Estimates for ideal, clean interfaces

{"compound": "P6₃/mmc La(0001) on a P6/mmm YCu₅(0001) substrate", "method": "estimated r2SCAN+rVV10", "separation work [J/m²]": 2.56}
{"compound": "P4/mmm NbRu(110) on Pm-3n Mo3Si(111)", "method": "estimated r2SCAN+rVV10", "separation work [J/m²]": 4.9}